Machine-learned estimates follow: all values approximate what the named method would give, and none is a calculation or measurement. Some random noise has been added.

Q: What is the ML-HSE06 complex binding energy (positive means attraction) for neutral defects for Cu_i–O_Si in zinc blende SiGe (ordered alloy structure)? A: 1.6 eV.
When P on Si's site next to interstitial Au in zinc-blende SiGe (F-43m, an ordered alloy) is treated with ML-HSE06, the Eb for neutral defects (isolated defects minus complex) is about 0.3 eV.
The binding energy (positive if they attract) (between neutral defects) that ML-HSE06 assigns to a defect pair of a W-on-Ge substitution and a Zr-on-Si substitution (W_Ge–Zr_Si) in zincblende SiGe (F-43m, atomically ordered alloy) is 1.6 eV.
We consider the S_Ge–S_Ge complex in diamond-cubic Ge, for which the ML-HSE06 binding energy for neutral defects (isolated defects minus complex) is 2.28 eV.
At the ML-HSE06 level, the incremental binding energy (separate cluster and interstitial minus the combined complex, all neutral) for the defect in diamond cubic silicon (Fd3̄m) made by adding the Ni_i defect to a vacancy with four C on neighbouring lattice sites is 1.5 eV.
The entry for the Al(Ge)-O(i) complex in Ge records the ML-HSE06 complex binding energy (positive if bound) for neutral defects as about 0.7 eV.
Here the incremental interstitial binding energy for a vacancy with four In on neighbouring lattice sites in diamond-cubic Ge (Fd-3m) after capturing interstitial boron (remark: all defects neutral) is given by ML-HSE06 as about 2.34 eV.
[ML-HSE06] The interstitial detachment energy (cost of moving the added interstitial far from the cluster, all species neutral) for a complex of one vacancy and four Al on adjoining lattice sites in Si-I with an extra platinum atom between lattice sites attached is 3.28 eV.
The short answer is that the ML-HSE06 pair binding energy for neutral defects (isolated defects minus complex) for the sulfur–yttrium complex (Sᵢ–Y_{Si}) in zinc-blende GeSi (ordered alloy) is about 1.7 eV.
With exchange and correlation described by ML-HSE06, the binding energy E_b for neutral defects (energy released on pairing) for the Li_Ge–Br_Ge center in zinc-blende SiGe (alloy in an ordered configuration) is 3.22 eV.
This section concerns the vacancy-centred C2InV cluster in diamond-cubic Ge (Fd-3m) (remark: all defects neutral), whose overall binding energy in ML-HSE06 is 1.3 eV.
Question: For Si-site Cu adjacent to the W interstitial in zinc-blende SiGe (F-43m, long-range-ordered alloy), what is the binding energy (positive if they attract) (between neutral defects) in ML-HSE06? Answer: 1.94 eV.
In the case of a cobalt–niobium defect pair (Co_Ge–Nb_Ge) in diamond-cubic Ge, the complex binding energy (> 0 is attractive) for neutral defects from ML-HSE06 is 1.76 eV.
Result for the calcium-silicon pair (Ca_Ge–Si_Ge) in germanium, ML-HSE06 level, binding energy (positive if they attract) (between neutral defects): 0.3 eV.
